Rough figures, taken from calculations and perturbed at random

Calculations on yttrium on the hafnium site complexed with lanthanum on the hafnium site in monoclinic ordered Hf0.5Zr0.5O2 [#7] (an ordered alloy) with approximate HSE yield a transition level above valence band (0/-2) of 1.23 eV.
Calculations on hydrogen at an interstitial site complexed with phosphorus on the silicon site in hafnon (HfSiO4) with approximate HSE yield a transition level above valence band (0/-2) of 6.23 eV.